Provenance: each value below was estimated by a machine-learned model emulating the named method, and none was calculated or measured. Some random noise has been added.

This section concerns interstitial Hf next to interstitial Li in diamond-cubic Ge (Fd-3m), whose pairing energy (neutral pair from neutral constituents, positive if bound) in ML-estimated HSE06 is 0.82 eV.
The predicted binding energy (positive if they attract) (between neutral defects) for Se on P's site next to interstitial Hf in zinc-blende GaP (F-43m), using ML-estimated HSE06, is -0.1 eV.
The entry for substitutional Se at the interface between Pt2Ga3 and Ge (100) (remark: an idealized interface) records the ML-estimated r²SCAN segregation energy per dopant atom as -1.9 eV.
The ML-estimated HSE06 data give the pairing energy for neutral pair from neutral constituents (energy cost of separating the pair) for the Ta-O pair (Ta$_\text{Ge}$–O$_\text{Ge}$) in Ge as about 2.7 eV.
Based on ML-estimated HSE06, the association energy (positive = bound) for neutral defects for the complex formed by a N substitutional and a Bi substitutional (NSi–BiSi) in silicon is estimated at 1.8 eV.
The predicted energy of segregation (dopant at the optimal interface site minus dopant in the semiconductor) for an extra Mo atom between lattice sites at the ScSi/SiGe (100) interface (remark: an idealized interface), using ML-estimated r²SCAN, is -2.4 eV.
With the ML-estimated HSE06 functional, the binding energy Eb for neutral pair from neutral constituents (isolated defects minus complex) for a Cu-on-Zn substitution next to a S-on-O substitution (Cu_Zn–S_O) in B4 zinc monoxide works out to 0.6 eV.
Entry for the Ga_Ge–Se_Ge pair in Ge: ML-estimated HSE06 complex binding energy (neutral pair from neutral constituents, positive means attraction) = 1.4 eV.
The short answer is that the ML-estimated HSE06 association energy for neutral pair from neutral constituents (positive means attraction) for Sb on Si's site next to interstitial Al in diamond cubic Si (Fd-3m) is 0.2 eV.
